Estimated by a model fitted to DFT

- Pm-3m SrTl (100)/P63/mmc YSF (10-10): ML-estimated r2SCAN+rVV10 (remark: this method failed a lab check: work of separation) work of interfacial separation 0.88 J m-2
- Fd-3m HfMo2 (100)/I4/mmm TiAl3 (001): ML-estimated r2SCAN+rVV10 work of interfacial separation 4.31 J m-2
- Bi (0001) in contact with BN (110) (zinc blende structure): ML-estimated r2SCAN+rVV10 (remark: this method failed its lab check) work of separation (WoS) 0.45 J m-2
- Pm-3m YZn (111)/C2/m In2Ge2O7 (010): ML-estimated r2SCAN+rVV10 (remark: this method failed a lab check: work of separation) work of interfacial separation 3.12 J m-2
- Pm-3n Nb3Au (111)/Fm-3m PrN (100): ML-estimated r2SCAN+rVV10 (remark: this method failed a lab check: work of separation) work of interfacial separation 2.51 J m-2
- Au (111) in contact with MgO (110) (rock salt type): ML-estimated r2SCAN+rVV10 (remark: this method failed a lab check: a work of adhesion's change between two substrates) work of separation (WoS) 1.3 J m-2
- Fm-3m Co2MnSi(111) on P2/c YTaO4(010): ML-estimated r2SCAN+rVV10 (remark: this method failed a lab check: work of separation) work of interfacial separation 1.44 J m-2
- P6/mmm VB2 (10-12)/F-43m CdS (100): ML-estimated r2SCAN+rVV10 (remark: this method failed a lab check: work of separation) work of interfacial separation 2.61 J m-2
- P63/mmc BN (0001)/Cc Cu2GeSe3 (010): ML-estimated r2SCAN+rVV10 work of interfacial separation 0.26 J m-2
- Fm-3m TiN(100) on I4/mmm Ca4Bi2O(001): ML-estimated r2SCAN+rVV10 (remark: this method failed a lab check: work of separation) work of interfacial separation 0.65 J m-2
- P21/c Pd7Se2 (001)/C2/m TaSb2 (001): ML-estimated r2SCAN+rVV10 work of interfacial separation 3.11 J m-2
- Ag (001) in contact with MoB2 (01−12) (rhombohedral MoB2 type): ML-estimated r2SCAN+rVV10 (remark: this method has passed no lab check, and failed one on pairs that react) work of separation (WoS) 2.45 J m-2
- Pmmn CuTe (001)/Fd-3m Ti2C (110): ML-estimated r2SCAN+rVV10 work of interfacial separation 2.41 J m-2
- Cmc21 MoP2 (111)/Pm-3m TiIr3 (100): ML-estimated r2SCAN+rVV10 work of interfacial separation 4.22 J m-2
- Pnnm CaBr2 (010)/Immm Sr2PdO3 (001): ML-estimated r2SCAN+rVV10 work of interfacial separation 0.26 J m-2
- R-3m Sr3P2O8(01-12) on P-3m1 BaMg2As2(10-11): ML-estimated r2SCAN+rVV10 work of interfacial separation 0.81 J m-2
- Pm-3m Pd3Sn(100) on P-3m1 CaZn2P2(10-11): ML-estimated r2SCAN+rVV10 (remark: this method failed a lab check: work of separation) work of interfacial separation 2 J m-2
- P42/mnm IrO2(110) on Fm-3m Rb2TeCl6(100): ML-estimated r2SCAN+rVV10 (remark: this method failed a lab check: work of separation) work of interfacial separation 0.59 J m-2
- Pm-3m LuMg (110)/Cc Ga2Se3 (010): ML-estimated r2SCAN+rVV10 (remark: this method failed a lab check: work of separation) work of interfacial separation 2.18 J m-2
- R-3m Ti5Al2C3 (0001)/P21/c Co2Al9 (011): ML-estimated r2SCAN+rVV10 work of interfacial separation 3.84 J m-2
- I4/mcm Ir3Si (101)/Pm-3m TmIn3 (100): ML-estimated r2SCAN+rVV10 work of interfacial separation 3.55 J m-2
- P63/mmc Pt2B(0001) on R-3m Ba3Nb2O8(0001): ML-estimated r2SCAN+rVV10 (remark: this method failed a lab check: work of separation) work of interfacial separation 0.57 J m-2
- P6/mmm LaCu2 (10-11)/R3c BiFeO3 (11-20): ML-estimated r2SCAN+rVV10 (remark: this method failed a lab check: work of separation) work of interfacial separation 2.61 J m-2
- R-3m GaGeTe (0001)/Fm-3m SnF3 (111): ML-estimated r2SCAN+rVV10 work of interfacial separation 0.17 J m-2